Machine-learning estimates, not calculations

1. A-type La2O3, P(O)–Sc(La) pair: ML-estimated DFT-HSE06 (remark: shallow levels aren't counted) (+5/+3) transition level above the valence band 2.2 eV
2. bixbyite In2O3 (Ia-3), interstitial Be next to interstitial Cr: estimated DFT-HSE06 binding energy Eb ((Be(i)–Cr(i))•••• formed from Be(i)•• + Cr(i)••, isolated defects minus complex) -1.06 eV
3. zinc-blende GaSb (F-43m), F on Sb's site next to N on Sb's site: surrogate DFT-HSE06 binding energy Eb (neutral pair from neutral constituents, isolated defects minus complex) 0.48 eV
4. HfZrO4 (Pc), Vac(O)–Co(i) pair, ordered alloy: ML-predicted DFT-HSE06 binding energy Eb ((Vac(O)–Co(i))′ formed from Vac(O)× + Co(i)′, isolated defects minus complex) 1.14 eV
5. LaAlO3 (R-3c), vanadium migration by the interstitial mechanism, rhombohedral, charge +2: surrogate DFT-r2SCAN migration barrier 1.95 eV
6. diamond cubic Si (Fd-3m), Be(i)–F(i) pair: estimated DFT-HSE06 binding energy Eb (Fermi energy at the valence band edge, isolated defects minus complex) 0.14 eV
7. m-HfO2, Mn(Hf)–K(i) pair: estimated DFT-HSE06 (remark: shallow levels aren't counted) (+3/+2) triple donor level below the conduction band 5.4 eV
8. hafnon (HfSiO4), Cl(O)–Zn(Hf) pair: ML-DFT-HSE06 binding energy Eb (Fermi energy at the conduction band edge, isolated defects minus complex) 0.41 eV
9. α-GaN, S(N)–Be(i) pair: estimated DFT-HSE06 binding energy Eb (neutral pair from neutral constituents, isolated defects minus complex) -0.38 eV
10. theta-Al2O3 (C2/m), N(O)–Se(O) pair: surrogate DFT-HSE06 (remark: shallow levels aren't counted) (+1/0) donor level above the valence band 2.65 eV
11. 4H-SiC, Sc(C)–C(i) pair: surrogate DFT-HSE06 binding energy Eb ((Sc(C)–C(i))′′ formed from Sc(C)′ + C(i)′, isolated defects minus complex) 0.76 eV
12. WSe2 (P63/mmc), Fe migration by the interstitial mechanism, bulk 2H, charge 0: surrogate DFT-HSE06 migration barrier 0.99 eV
13. WS2 (P63/mmc), Ca migration by the interstitial mechanism, bulk 2H, charge +2: estimated DFT-HSE06 migration barrier 1.41 eV
14. cubic Y2O3, Ti(Y)–Vac(O) pair: ML-DFT-HSE06 (remark: shallow levels aren't counted) (0/−1) acceptor level below the conduction band 0.76 eV
15. wurtzite ZnO, Fe(Zn)–F(i) pair: surrogate DFT-HSE06 binding energy Eb ((Fe(Zn)–F(i))× formed from Fe(Zn)• + F(i)′, isolated defects minus complex) 0.79 eV
16. ZrSiO4 (I41/amd), Cl migration by the vacancy mechanism, zircon-type, on O's site, paired with a vacancy of O, charge +1: ML-predicted DFT-r2SCAN migration barrier 4.11 eV
17. 2H-AlN, Nb(Al)–C(i) pair: ML-predicted DFT-HSE06 binding energy Eb (Fermi energy at the valence band edge, isolated defects minus complex) -3.24 eV
18. cubic GaAs, Al(Ga)–O(As) pair: ML-predicted DFT-HSE06 (remark: shallow levels aren't counted) (+1/−1) transition level above the valence band 0.89 eV
19. zinc-blende ZnTe, Vac(Zn)-mediated Be(Zn) diffusion, q = -2: estimated DFT-HSE06 migration barrier 1.48 eV
20. α-quartz SiO2 (P3221), N on O's site next to interstitial O: ML-DFT-HSE06 (remark: shallow levels aren't counted) (0/−1) acceptor level above the valence band 3.78 eV
21. B3 AlAs, C(As)–Ti(Al) pair: estimated DFT-HSE06 binding energy Eb ((C(As)–Ti(Al))× formed from C(As)′ + Ti(Al)•, isolated defects minus complex) 0.47 eV
22. beta-Si3N4, C(Si)–Na(Si) pair: estimated DFT-HSE06 (remark: shallow levels aren't counted) (−3/−5) transition level above the valence band 5.35 eV
23. InGaZnO4 (P2/m), Sn(Ga)–N(i) pair, ordered alloy: surrogate DFT-HSE06 binding energy Eb ((Sn(Ga)–N(i))• formed from Sn(Ga)• + N(i)×, isolated defects minus complex) -0.09 eV
24. zinc-blende SiGe, Ga(Ge)–O(Si) pair, ordered alloy: ML-estimated DFT-HSE06 binding energy Eb (Fermi energy at the valence band edge, isolated defects minus complex) 1.33 eV